Estimates from a network trained on simulations for possibly hypothetical materials:

Se6TiAg2 in Immm
functional: ML-r2SCAN
ħω_p: 1.64 eV